Surrogate-model predictions

| compound | theory | interfacial work of separation [J m⁻²] |
|---|---|---|
| Fm-3m Rh(110) on Pm-3m TmIn3(110) | ML-r2SCAN+rVV10 | 3.8 |